Estimates from a network trained on simulations.

At the ML-r2SCAN level, a (100) slab of Ti3MoIr (space group I4mm) shows a vacuum work function of 4.1 eV.
At the ML-r2SCAN level, a (241) slab of Rh2Pt6BeSi3 (space group Cmmm) shows a vacuum work function of 5.1 eV.
According to ML-r2SCAN, the (100) surface of CaAu2Sn2 (space group P4/nmm) has a vacuum work function of 4.2 eV.
According to ML-PBEsol, a (131) slab of Y6GeSe5 (space group C2/m) has a vacuum work function of 2.8 eV.
At the ML-r2SCAN level, a (11-20) slab of SrCuZnAl (space group R3m) shows a vacuum work function of 3.4 eV.
According to ML-r2SCAN, a (102) slab of Zr6NbZn (space group I4/mmm) has a vacuum work function of 3.7 eV.
According to ML-r2SCAN+rVV10, a (0001) slab of InZn2Se4 (space group R-3m) has a vacuum work function of 6.3 eV.
At the ML-r2SCAN level, a (201) slab of EuRhSi (space group Pnma) shows a vacuum work function of 3.0 eV.
At the ML-r2SCAN level, a (116) slab of ordered Hf1.5Ti1.5Zn2GaCo2F2 (space group I-4m2) shows a vacuum work function of 4.0 eV.
According to ML-r2SCAN, a (112) slab of Sr3Al2Sn2 (space group Immm) has a vacuum work function of 3.4 eV.
At the ML-r2SCAN level, a (112) slab of ordered ZrSiTe0.5Se0.5 (space group P4mm) shows a vacuum work function of 4.4 eV.
According to ML-r2SCAN, a (010) slab of Y2Ga4Al3 (space group Cmce) has a vacuum work function of 4.1 eV.